Estimates, from a fitted model

Columns: ML-estimated highest phonon frequency [cm⁻¹]; ML-estimated bulk modulus B [GPa]
Cs2H6InLi (space group No. 166) | 1445, 15.9
Ge0.95Sn0.05Bi2Te4 | 152, 34.9
HoScGe | 248, 76
Si0.9Sc0.1O1.984H0.019 | 1259, 74
CuH4Pb2(BrO2)2 | 3055, 28.9
Mn11Al19 | 386, 102
Ca2MgTeO6 | 767, 142
FeAgOF4 | 707, 34.3